{"formula": "monoclinic SbH40C34N3", "sg": "#8", "xc": "ML-r2SCAN+rVV10", "CBM effective mass [mₑ]": 5.8}
{"formula": "KMg4Te4I", "sg": "P213", "case": "V on Mg's site", "xc": "ML-HSE", "remark": "further charges may be stable", "(1+/0) level relative to the valence band maximum [eV]": 1.05}
{"formula": "amorphous SiO2/HfO2 with a mixed-oxide dipole layer (75% Sc, 25% Tc)", "xc": "ML-r²SCAN", "remark": "a learned potential made the glass; this method failed a lab check; the HfO2 is largely crystalline", "shift in threshold voltage [V]": -0.215}
{"formula": "NbRh on Si(001), with segregated In", "xc": "ML-r2SCAN with HSE06 band edges", "remark": "this method failed a lab check", "n-type Schottky barrier [eV]": 0.54}